These calculated values have been blurred a little, so none is exact

Task: estimate the approximate DFT-HSE06 result for a defect pair of a substitutional S atom and a substitutional Te atom in diamond cubic Si (space group Fd-3m).
Answer: pairing energy for (S_Si-Te_Si)^{+} from S_Si^{0} + Te_Si^{+} (energy released on pairing) 1.93 eV

Task: estimate the approximate DFT-HSE06 result for a defect pair of substitutional Ge on the Si site and a Si monovacancy in 4H-SiC (remark: Ge_Si–v_Si(0) can rearrange into a lower defect; Ge_Si–v_Si can rearrange into a lower defect; v_Si can rearrange into a lower defect).
Answer: pairing energy for neutral defects (energy released on pairing) -0.07 eV

Task: estimate the approximate DFT-HSE06 result for a defect pair of substitutional C on the O site and substitutional Sr on the Zr site in monoclinic ZrO2.
Answer: pairing energy for (C_O-Sr_Zr)^{2-} from C_O^{0} + Sr_Zr^{2-} (energy released on pairing) 0.48 eV

Task: estimate the approximate DFT-HSE06 result for a defect pair of substitutional N on the O site and substitutional P on the Ge site in alpha-quartz GeO2 (space group P3121).
Answer: pairing energy for (N_O-P_Ge)^{0} from N_O^{-} + P_Ge^{+} (energy released on pairing) 1.27 eV

Task: estimate the approximate DFT-HSE06 result for a defect pair of substitutional Si on the Hf site and substitutional Ta on the Hf site in HfO2 (space group Pca21) (remark: some electrons of Si_Hf–Ta_Hf(-4) may be the host's own; the host may rearrange around Si_Hf–Ta_Hf(-4)).
Answer: pairing energy for (Si_Hf-Ta_Hf)^{4-} from Si_Hf^{2-} + Ta_Hf^{2-} (energy released on pairing) -0.05 eV

Task: estimate the approximate DFT-HSE06 result for a defect pair of substitutional Si on the In site and substitutional Ti on the In site in bixbyite In2O3 (space group Ia-3).
Answer: pairing energy for neutral defects (energy released on pairing) -0.07 eV

Task: estimate the approximate DFT-HSE06 result for a defect pair of substitutional Sr on the Hf site and H at an interstitial site in HfZrO4 (space group Pc) (an ordered alloy) (remark: the host may rearrange around Sr_Hf–H_i(+2); the host may rearrange around Sr_Hf(+1)).
Answer: pairing energy for (Sr_Hf-H_i)^{2+} from Sr_Hf^{+} + H_i^{+} (energy released on pairing) 0.19 eV

Task: estimate the approximate DFT-HSE06 result for a defect pair of substitutional Be on the Ga site and substitutional Li on the Ga site in wurtzite GaN (remark: the host may rearrange around Be_Ga–Li_Ga(+1)).
Answer: pairing energy for EF at the VBM (energy released on pairing) 0.98 eV

Task: estimate the approximate DFT-HSE06 result for a defect pair of substitutional P on the Si site and a Si monovacancy in hafnon (HfSiO4) (remark: P_Si–v_Si(-5) has rearranged away from the named sites; P_Si–v_Si(-5) may not be converged; P_Si–v_Si can rearrange into a lower defect; v_Si(-4) may not be converged; v_Si can rearrange into a lower defect).
Answer: pairing energy for (P_Si-V_Si)^{5-} from P_Si^{-} + V_Si^{4-} (energy released on pairing) -0.64 eV

Task: estimate the approximate DFT-HSE06 result for a defect pair of substitutional Zr on the Si site and Li at an interstitial site in alpha-quartz SiO2 (space group P3221).
Answer: pairing energy for EF at the VBM (energy released on pairing) -0.23 eV

Q: What does approximate DFT-HSE06 give for a defect pair of substitutional Cl on the S site and substitutional N on the S site in 2H-WS2 (space group P63/mmc)?
A: The pairing energy for (Cl_S-N_S)^{0} from Cl_S^{+} + N_S^{-} (energy released on pairing) is 0.6 eV.

Q: What does approximate DFT-HSE06 give for a defect pair of substitutional O on the Se site and a W monovacancy in 2H-WSe2?
A: The pairing energy for (O_Se-V_W)^{2-} from O_Se^{0} + V_W^{2-} (energy released on pairing) is 0.48 eV.

Task: estimate the approximate DFT-HSE06 result for a defect pair of an O monovacancy and an Y monovacancy in cubic Y2O3.
Answer: pairing energy for (V_O-V_Y)^{2-} from V_O^{+} + V_Y^{3-} (energy released on pairing) 1.31 eV

Q: What does approximate DFT-HSE06 give for a defect pair of an Al monovacancy and a N monovacancy in wurtzite AlN (space group P63mc) (remark: v_Al can rearrange into a lower defect)?
A: The pairing energy for (V_Al-V_N)^{2-} from V_Al^{3-} + V_N^{+} (energy released on pairing) is 3.29 eV.

Q: What does approximate DFT-HSE06 give for a defect pair of substitutional F on the O site and substitutional Hf on the Al site in α-Al2O3 (space group R-3c)?
A: The pairing energy for (F_O-Hf_Al)^{2+} from F_O^{+} + Hf_Al^{+} (energy released on pairing) is -1.12 eV.

Task: estimate the approximate DFT-HSE06 result for a defect pair of H at an interstitial site and H at an interstitial site in zinc-blende AlAs.
Answer: pairing energy for (H_i-H_i)^{0} from H_i^{-} + H_i^{+} (energy released on pairing) 2.09 eV

Q: What does approximate DFT-HSE06 give for a defect pair of a substitutional Al atom and a substitutional Ge atom in C (space group Fd-3m)?
A: The pairing energy for EF at the CBM (energy released on pairing) is -3.06 eV.

Q: What does approximate DFT-HSE06 give for a defect pair of substitutional Cd on the In site and H at an interstitial site in cubic InP (space group F-43m)?
A: The pairing energy for neutral defects (energy released on pairing) is 2.35 eV.

Task: estimate the approximate DFT-HSE06 result for F on O's site next to interstitial H in tetragonal SrTiO3 (space group I4/mcm) (remark: sensitive to the host's soft mode; the perfect host can distort, which the reference lacks).
Answer: pairing energy for EF at midgap (energy released on pairing) -0.24 eV

Q: What does approximate DFT-HSE06 give for S on As's site next to S on As's site in zinc-blende GaAs (space group F-43m) (remark: the host may rearrange around S_As–S_As(0))?
A: The pairing energy for EF at the CBM (energy released on pairing) is 0.41 eV.

Task: estimate the approximate DFT-HSE06 result for N on S's site next to W on Mo's site in 2H-MoS2 (space group P63/mmc).
Answer: pairing energy for (N_S-W_Mo)^{-} from N_S^{-} + W_Mo^{0} (energy released on pairing) -0.16 eV

Task: estimate the approximate DFT-HSE06 result for a defect pair of substitutional Ti on the Mg site and H at an interstitial site in rock-salt MgO.
Answer: pairing energy for (Ti_Mg-H_i)^{3+} from Ti_Mg^{2+} + H_i^{+} (energy released on pairing) -1.05 eV

Task: estimate the approximate DFT-HSE06 result for a defect pair of substitutional Zn on the Ga site and an In monovacancy in CuAu-I ordered InGaAs2 (space group P-4m2) (an ordered alloy) (remark: Zn_Ga–v_In(0) can rearrange into a lower defect; the host may rearrange around Zn_Ga–v_In(0); v_In can rearrange into a lower defect).
Answer: pairing energy for neutral defects (energy released on pairing) 1.08 eV

Q: What does approximate DFT-HSE06 give for F on O's site next to a vacancy of Zn in wurtzite ZnO (space group P63mc)?
A: The pairing energy for EF at the CBM (energy released on pairing) is 1.66 eV.

Q: What does approximate DFT-HSE06 give for a defect pair of substitutional B on the Si site and substitutional P on the Si site in Si2N2O (space group Cmc21) (remark: some electrons of B_Si–P_Si(-4) may be the host's own; B_Si–P_Si(-4) may not be converged; the host may rearrange around B_Si–P_Si(-4); some electrons of P_Si(-3) may be the host's own)?
A: The pairing energy for (B_Si-P_Si)^{4-} from B_Si^{-} + P_Si^{3-} (energy released on pairing) is -1.14 eV.

Task: estimate the approximate DFT-HSE06 result for a defect pair of substitutional Ge on the Si site and substitutional Hf on the Si site in β-Si3N4 (space group P63/m).
Answer: pairing energy for neutral defects (energy released on pairing) 0.22 eV

Q: What does approximate DFT-HSE06 give for a defect pair of substitutional Al on the Ti site and substitutional Mg on the Ti site in rutile (TiO2) (remark: sensitive to the host's soft mode)?
A: The pairing energy for neutral defects (energy released on pairing) is 1.18 eV.

Q: What does approximate DFT-HSE06 give for a defect pair of substitutional N on the O site and H at an interstitial site in α-SnO?
A: The pairing energy for neutral defects (energy released on pairing) is 1.51 eV.